Machine-learning estimates, not calculations

ML-r2SCAN+rVV10 run on fcc lead(110) covered by tetragonal dihafnium silicide (211) finished: W_sep = 2 J m-2
ML-r2SCAN+rVV10 run on Immm V3B4(110) on Pm-3m Pd3Sn(110) finished: W_sep = 3.5 J m-2
ML-r2SCAN+rVV10 run on hexagonal InGaO3(11-20) covered by cubic CoGa(110) (remark: this method failed a lab check: work of separation) finished: W_sep = 1.6 J m-2
ML-r2SCAN+rVV10 run on tetragonal tin dioxide (100) covered by hexagonal tantalum diboride (10-12) (remark: this method failed a lab check: work of separation) finished: W_sep = 3.1 J m-2